Output of a DFT surrogate for materials that may not exist (not simulated directly):

[ML-r²SCAN with hybrid band edges] amorphous Al0.7Er0.3O1.5 on GaN (remark: a learned potential made the glass; this method failed a lab check; 4f levels left out): electron tunneling barrier = 2.17 eV
[ML-r²SCAN] GaMg₃Rh₄ (R-3m, #166): unscreened plasma frequency = 6.17 eV
[ML-r²SCAN+rVV10] Im-3m Mo(110) on P-3m1 Ni2In3(01-11), fit 3 (remark: this method failed a lab check): work of separation = 3.12 J/m²
[ML-r²SCAN] YSb/BAs(001) contact: interface energy per unit area = 0.54 J/m²
[ML-r²SCAN+U] CoTaRe2O5 (Pm): unscreened plasma frequency = 1.66 eV
[ML-HSE] C₂H₁₀Zn₂Ge₄N₂O₁₂ (P-1, #2): estimated band gap Eg = 5.48 eV
[an ML model of a dielectric-dependent hybrid + spin-orbit coupling] PbTiO3/CaZr0.25Ti0.75O3 on LaGaO3(001) (remark: this method failed a lab check): valence band offset of PbTiO₃ with respect to CaZr₀.₂₅Ti₀.₇₅O₃ = 1.39 eV
[ML-HSE] Ge₂S₆Si (I-42d, #122), Si self-interstitial (Siᵢ) (remark: further charges may be stable): transition level ε(1+/0) measured from the VBM = 1.81 eV
[ML-HSE06+D3] BiCaRbTe₃ (Cmcm, #63): estimated band gap Eg = 1.20 eV
[ML-HSE] Zr18Zn2Ag3PdPtO9 (C2/m): estimated band gap Eg = 0.00 eV
[ML-r²SCAN] FeOTe (P2₁/c, #14) (remark: without LO-TO splitting): maximum zone-center phonon frequency (no LO-TO splitting) = 427 cm-1
[ML-r²SCAN] amorphous Se64H36 at 2.182 g/cm³ (remark: a learned potential made the glass): static k value = 9.2
[ML-r²SCAN] Ca3Sc2Sb4 (P212121): estimated band gap Eg = 0.41 eV
[ML-r²SCAN+rVV10] AsKSe₂Y₂ (P-3m1, #164): rigidity modulus = 34.2 GPa
[ML-r²SCAN] ordered CaAl₀.₅Ga₄.₅ (I-43m, #217): estimated band gap Eg = 0.00 eV
[ML-GW (G₀W₀@HSE06)] K4RbSn2H2O2F11 (P-1): estimated band gap Eg = 9.18 eV